Formula  Symmetry  Case  Theory  Remark  Result
triclinic Li$_3$HRhF$_8$  P$\bar{1}$  (0 0 1) surface plane, from the bulk band edges  ML-r2SCAN  -  ionization energy 7.9 eV
non-crystalline Ti$_{0.6}$Si$_{0.26}$Y$_{0.14}$O$_{1.11}$N$_{0.547}$  -  -  ML-HSE06  a learned potential made the glass  estimated band gap (tail states included) 3.1 eV
non-crystalline 95La$_2$O$_3$·5Sc$_2$O$_3$  -  -  ML-r2SCAN+rVV10  a learned potential made the glass  energy of formation -3.7 eV/atom
orthorhombic La$_5$Zn$_6$  Cmmm  -  ML-r2SCAN+rVV10  -  G 14 GPa